1. Al0.5625Ga0.4375As0.6875P0.3125/ZnS0.6875Te0.3125 on ZnSe(001): ML-HSE06 + spin-orbit coupling (remark: this method failed a lab check) valence band offset E_v(Al0.5625Ga0.4375As0.6875P0.3125) − E_v(ZnS0.6875Te0.3125) 0.22 eV
2. InGaAs (87.5% In)/InPSb (31.25% Sb), (001) orientation, at the in-plane lattice constant of GaSb: ML-HSE06 + spin-orbit coupling (remark: this method failed a lab check) valence band offset E_v(In0.875Ga0.125As) − E_v(InP0.6875Sb0.3125) -0.08 eV
3. InGaAs (56.25% In)/InAlAs (37.5% In), (110) orientation, at the in-plane lattice constant of InP: ML-HSE06 + spin-orbit coupling (remark: this method failed a lab check) valence band offset E_v(In0.5625Ga0.4375As) − E_v(In0.375Al0.625As) 0.30 eV
4. AlAs0.375Sb0.625/CdS0.5Se0.4375Te0.0625 on GaAs(001): ML-HSE06 + spin-orbit coupling (remark: this method failed a lab check) valence band offset E_v(AlAs0.375Sb0.625) − E_v(CdS0.5Se0.4375Te0.0625) 1.23 eV
5. In0.1875Al0.25Ga0.5625As/AlGaAs (31.25% Al), (110) orientation, at the in-plane lattice constant of GaAs: ML-HSE06 + spin-orbit coupling (remark: this method failed a lab check) valence band offset E_v(In0.1875Al0.25Ga0.5625As) − E_v(Al0.3125Ga0.6875As) 0.14 eV
6. AlN/In0.1875Al0.375Ga0.4375N, (0001) orientation, at the in-plane lattice constant of AlN: ML-HSE06 + spin-orbit coupling (remark: this method failed a lab check) valence band offset E_v(AlN) − E_v(In0.1875Al0.375Ga0.4375N) -0.83 eV
7. ZnCdSe (31.25% Zn)/AlGaAs (93.75% Al), (001) orientation, at the in-plane lattice constant of In0.25Ga0.75As: ML-HSE06 + spin-orbit coupling (remark: this method failed a lab check) valence band offset E_v(Zn0.3125Cd0.6875Se) − E_v(Al0.9375Ga0.0625As) -0.39 eV
8. InGaSb (62.5% In)/GaAsSb (93.75% Sb), (001) orientation, at the in-plane lattice constant of In0.625Al0.375Sb: ML-HSE06 + spin-orbit coupling (remark: this method failed a lab check) valence band offset E_v(In0.625Ga0.375Sb) − E_v(GaAs0.0625Sb0.9375) -0.17 eV
9. HgZnTe (56.25% Hg)/GaAsP (6.25% P), (001) orientation, at the in-plane lattice constant of InAs: ML-HSE06 + spin-orbit coupling (remark: this method failed a lab check) valence band offset E_v(Hg0.5625Zn0.4375Te) − E_v(GaAs0.9375P0.0625) 0.05 eV
10. InGaAs (31.25% In)/InAlAs (6.25% In), (001) orientation, at the in-plane lattice constant of AlAs: ML-HSE06 + spin-orbit coupling (remark: this method failed a lab check) valence band offset E_v(In0.3125Ga0.6875As) − E_v(In0.0625Al0.9375As) 0.62 eV
11. Al0.875Ga0.125As0.0625Sb0.9375/In0.5625Ga0.4375As0.1875Sb0.8125, (001) orientation, at the in-plane lattice constant of InAs: ML-HSE06 + spin-orbit coupling (remark: this method failed a lab check) valence band offset E_v(Al0.875Ga0.125As0.0625Sb0.9375) − E_v(In0.5625Ga0.4375As0.1875Sb0.8125) -0.46 eV
12. In0.6875Ga0.3125As0.25P0.75/AlGaAs (87.5% Al), (110) orientation, at the in-plane lattice constant of Ge: ML-HSE06 + spin-orbit coupling (remark: this method failed a lab check) valence band offset E_v(In0.6875Ga0.3125As0.25P0.75) − E_v(Al0.875Ga0.125As) 0.32 eV
13. In0.0625Al0.5Ga0.4375N/Al0.375Ga0.625N on GaN(0001): ML-HSE06 + spin-orbit coupling (remark: this method failed a lab check) valence band offset E_v(In0.0625Al0.5Ga0.4375N) − E_v(Al0.375Ga0.625N) -0.02 eV
14. Hg0.125Cd0.875S0.9375Se0.0625/InAlAs (56.25% In), (001) orientation, at the in-plane lattice constant of GaSb: ML-HSE06 + spin-orbit coupling (remark: this method failed a lab check) valence band offset E_v(Hg0.125Cd0.875S0.9375Se0.0625) − E_v(In0.5625Al0.4375As) -0.91 eV
15. In0.4375Al0.0625Ga0.5As/In0.875Ga0.125P0.75Sb0.25, (110) orientation, at the in-plane lattice constant of In0.4375Al0.5625As: ML-HSE06 + spin-orbit coupling (remark: this method failed a lab check) valence band offset E_v(In0.4375Al0.0625Ga0.5As) − E_v(In0.875Ga0.125P0.75Sb0.25) -0.20 eV
16. In0.0625Al0.25Ga0.6875N/AlGaN (93.75% Al), (0001) orientation, at the in-plane lattice constant of GaN: ML-HSE06 + spin-orbit coupling (remark: this method failed a lab check) valence band offset E_v(In0.0625Al0.25Ga0.6875N) − E_v(Al0.9375Ga0.0625N) 0.39 eV